Approximate values from a learned model for possibly hypothetical materials

formula	method	remark	mass density [g/cc]
amorphous Al0.53Si0.27Hf0.2O0.458N0.851	ML-r2SCAN+rVV10	a learned potential made the glass	4.80
amorphous Ag39Se52Te9	ML-r2SCAN+rVV10	a learned potential made the glass	6.69
amorphous Si64Zn26La10 oxide	ML-r2SCAN+rVV10	a learned potential made the glass	3.37
amorphous Fe46Co39Ta15	ML-r²SCAN	a learned potential made the glass	10.16
amorphous 71.9Ta2O5–24.6TiO2–3.5B2O3 (mol%)	ML-r2SCAN+rVV10	a learned potential made the glass	6.95
amorphous Al0.64Zr0.36O0.672N0.672	ML-r2SCAN+rVV10	a learned potential made the glass	4.16
amorphous 57.9SiO2–16.4B2O3–9.4Al2O3–16.4CaO (mol%)	ML-r2SCAN+rVV10	a learned potential made the glass	2.36
amorphous Si39Ge19S30W12	ML-r2SCAN+rVV10	a learned potential made the glass	4.05
amorphous Zr0.61La0.24Hf0.15O0.752N0.752	ML-r2SCAN+rVV10	a learned potential made the glass	6.32
amorphous Si0.88Sc0.12O0.685N0.837	ML-r2SCAN+rVV10	a learned potential made the glass	2.89
amorphous Zn45Si31Ge24 oxide	ML-r2SCAN+rVV10	a learned potential made the glass	4.02
amorphous Nb62Ni38 oxide	ML-r2SCAN+rVV10	a learned potential made the glass	4.70